Machine-learning estimates, not calculations

ML-r2SCAN+rVV10 run on TmTl (100) (Pm-3m) on a ruthenium (0001) (P63/mmc) substrate finished: work of separation (WoS) = 3.8 J/m2
ML-r2SCAN+rVV10 run on tetrapalladium sulfide (110) (P-421c) on a Ru5Si3 (010) (Pbam) substrate finished: work of separation (WoS) = 3.7 J/m2
ML-r2SCAN+rVV10 run on cadmium (10-10) (P63/mmc) on a technetium (0001) (P63/mmc) substrate finished: work of separation (WoS) = 2.6 J/m2
ML-r2SCAN+rVV10 run on niobium disilicide (0001) (P6222) on a KDyS2 (10-14) (R-3m) substrate (remark: this method failed a lab check: work of separation) finished: work of separation (WoS) = 0.9 J/m2
ML-r2SCAN+rVV10 run on chromium aluminum carbide (0001) (P63/mmc) on a LaCuO3 (01-12) (R-3c) substrate finished: work of separation (WoS) = 7.7 J/m2
ML-r2SCAN+rVV10 run on I4/m Ti5Se4(100) on C2/c Ba2ZnO3(001) (remark: this method failed a lab check: work of separation) finished: work of separation (WoS) = 0.7 J/m2
ML-r2SCAN+rVV10 run on Ir3Si4 (100) (Pnma) on a cesium chloride (100) (Pm-3m) substrate (remark: this method failed a lab check: work of separation) finished: work of separation (WoS) = 0.6 J/m2
ML-r2SCAN+rVV10 run on C2/m NbSb2(001) on I4/mcm Hf2Si(211) finished: work of separation (WoS) = 3.2 J/m2
ML-r2SCAN+rVV10 run on YZn (100) (Pm-3m) on a beryllium (10-10) (P63/mmc) substrate finished: work of separation (WoS) = 3.4 J/m2
ML-r2SCAN+rVV10 run on potassium auride oxide (110) (Pm-3m) on an indium phosphide (110) (F-43m) substrate finished: work of separation (WoS) = 0.3 J/m2
ML-r2SCAN+rVV10 run on Cu2SnTe3 (010) (Imm2) on a nickel disilicide (110) (Fm-3m) substrate finished: work of separation (WoS) = 0.9 J/m2
ML-r2SCAN+rVV10 run on Cu3Au (111) (Pm-3m) on a lithium (110) (Im-3m) substrate finished: work of separation (WoS) = 2.2 J/m2